# A fitted model's guesses

Formula	Space group	Functional	Remark	Result
FeCo2Hg3O6	Pnma	ML-hybrid DFT (HSE06)	-	high-frequency dielectric constant 7.4
K(110) on BeAl2O4(101) (olivine structure)	-	ML-r2SCAN+rVV10	this method failed a lab check	reversible work per unit area to separate the interface into two free surfaces 0.8 J/m²